Surrogate-model predictions

surrogate HSE06 gives a single Cu atom replacing Zr paired with one C atom in place of a host Hf atom at nearest-neighbour distance in Hf0.5Zr0.5O2 in hafnia's polar orthorhombic form, with Hf and Zr in alternate (001) planes (remark: shallow levels aren't counted) a (-2/-3) level measured from the valence band maximum of 3.02 eV.

ML-estimated HSE06 predicts that substitutional Ta on the Ga site and one Sb atom in place of a host In atom side by side in InGaZnO4 (space group P2/m) (an ordered alloy) (remark: shallow levels aren't counted) has a E(+3/+2) − E_VBM of 2.85 eV.

ML-predicted HSE06 gives the C_S-Mo_Zn complex in zinc-blende ZnS (remark: shallow levels aren't counted) a transition level above valence band (-1/-2) of 3.08 eV.

ML-estimated HSE06 gives the nearest-neighbour configuration of Al at a site normally held by Y and a single Mo atom replacing Y in bixbyite Y2O3 (remark: shallow levels aren't counted) a ε(-2/-3) referenced to the valence band edge of 5.57 eV.